Output of a DFT surrogate for possibly hypothetical materials.

an ML model of the study of adsorption in HSE06 (starting from r²SCAN's structures) gives the (112) facet of AsV₃ (I4/mmm, no. 139) an adsorption energy of H2O by HSE06 of -1.04 eV.
an ML model of the study of adsorption in HSE06+D4 (starting from r²SCAN's structures) gives the (303̄2) facet of P₃Pd₆Y₂ (P6̄2m, no. 189) an adsorption energy of O by HSE06+D4 of -0.76 eV.
an ML model of the study of adsorption in HSE06+D4 (starting from r²SCAN's structures) gives the (021) surface of ZrAs2 (Cmcm) an adsorption energy of O by HSE06+D4 of -0.32 eV.
ML-r²SCAN gives the (111̄) facet of Fe₄Pd₄V (C2/m, no. 12) an adsorption energy of N by r2SCAN of -1.05 eV.